amorphous SiO2/HfO2 with an oxide layer of 50% Ga and 50% In, at 10.9×10¹⁴ cations/cm² by ML-DFT-r2SCAN (remark: a learned potential made the glass; this method failed a lab check; the HfO2 is largely crystalline) -> threshold voltage shift ΔV_th -0.04 V
silver copper fluoride (AgCu2F5) (space group Cmcm, no. 63), Cu–Ag antisite pair, charge: 0 by ML-DFT-r2SCAN -> total energy change on exchanging the positions of two nearby atoms 0.6 eV